These calculated values have been blurred a little, so none is exact.

The approximate r²SCAN+rVV10 with HSE06 band edges value of the Ec(SiO₂) - Ec(GeTe) for P3221 SiO2(01-11) on Fm-3m GeTe(110) is 3.35 eV.
In approximate r2SCAN, the substitutional impurity energy in the bulk of the germanium, referenced to the principal interfacial site associated with an interstitial bromine impurity at the film-substrate interface of GaAs on Ge(110) (areal density 1.46 × 10¹⁴ cm⁻²) (remark: another sort of site lies lower) is 0.27 eV.
For the segregation energy normalised per defect for a (213̄0) ruthenium grain boundary (form 2) containing an interstitial carbon impurity at position 1, the approximate r²SCAN (Ansatz, on a learned potential's structure, coarse mesh) value is about -1.23 eV.
The predicted energy barrier for migration within the (1 0 0) plane for Mn migration by the interstitial mechanism in HfO2 (P21/c, monoclinic, charge +3, unpaired electrons: 4), using approximate HSE06, is about 2.5 eV.
In approximate HSE06, the binding energy (neutral pair from neutral constituents, > 0 is attractive) associated with the H interstitial complexed with the H interstitial in CuAu-I ordered InGaAs₂ (P4̄m2, alloy in an ordered configuration) is 1.9 eV.
Approximate r2SCAN predicts the (−1/0) acceptor level above the valence band for O on N's site next to a vacancy of Ga in wurtzite GaN (P63mc) to be about 1.0 eV.
System: a WB₂ contact on AlGaN₂(0001̄) (remark: this method failed its lab check); functional: approximate r²SCAN with HSE06 band edges; EF − Ev at the interface: about 3.3 eV.
For Ga in place of Ge or Si at the interface of Si0.75Ge0.25 on Si(110) (1.19×10¹⁴ per cm²) (remark: the alloy is an ordered stand-in), the energy at the Si site in the second atomic layer of Si₀.₇₅Ge₀.₂₅ relative to the main interface site expected from approximate r2SCAN is about 0.06 eV.
As for the Si₀.₆₂₅Ge₀.₃₄₃₇₅Sn₀.₀₃₁₂₅/Si₀.₁₈₇₅Ge₀.₈₁₂₅ heterojunction, pseudomorphic on Ge(001), the Ec(Si₀.₁₈₇₅Ge₀.₈₁₂₅) - Ec(Si₀.₆₂₅Ge₀.₃₄₃₇₅Sn₀.₀₃₁₂₅) with approximate HSE06 with spin–orbit coupling comes out at about 0.46 eV.
Result for a N dopant on an O site complexed with an Y dopant on a Hf site in monoclinic HfO₂ (P2₁/c) (remark: the host may rearrange around N_O–Y_Hf(+5); N_O–Y_Hf(+5) may not be converged), approximate HSE06 level, (+4/+5) transition level above the valence band: about 0.00 eV.
System: the interface of Si on Si0.75Ge0.25(001) (remark: the alloy is an ordered stand-in); functional: approximate r2SCAN; Ev(Si) - Ev(Si₀.₇₅Ge₀.₂₅): -0.22 eV.
Here the partitioning energy (bulk Si minus bulk Si₀.₇₅Ge₀.₂₅) for Te_Ge or Te_Si at the interface between Si and the Si₀.₇₅Ge₀.₂₅(001) substrate (areal density 1.66 × 10¹⁴ cm⁻²) (remark: the alloy is an ordered stand-in) is given by approximate r2SCAN as -0.1 eV.
Method: approximate HSE06; property: binding energy (Fermi energy at the valence band edge, > 0 is attractive); structure: an In dopant on a Zn site complexed with a Na dopant on a Zn site in wurtzite ZnO (remark: a level of Na_Zn may be missing); value: about 0.68 eV.
Our approximate r2SCAN estimate of the migration energy along [0 1 0] for Na hopping between interstitial positions in orthorhombic YF₃ (Pnma, +1 charge state) is 1.56 eV.
